At the ML-r2SCAN+U level, neutral Va_Gd in triclinic Gd1 Ge15 N1 O47 Si8 Ti8 (space group P-1) (Gd-rich limit) shows a defect formation enthalpy ΔHf of 9.18 eV. At the ML-r2SCAN+rVV10 level, neutral Va_Te in monoclinic Ag2 Hg1 Se3 Sn1 Te1 (space group Cm) (Te-rich limit) shows a defect formation enthalpy ΔHf of 1.35 eV. At the ML-r2SCAN+U level, neutral Va_K in triclinic C2H6KO10P2V2 (space group P-1) (K-rich limit) shows a defect formation enthalpy ΔHf of 4.09 eV. According to ML-DFT (r2SCAN), neutral Va_O in orthorhombic O4 Sb1 Sc1 (space group Pmmm) (O-rich limit) has a defect formation enthalpy ΔHf of 3.75 eV.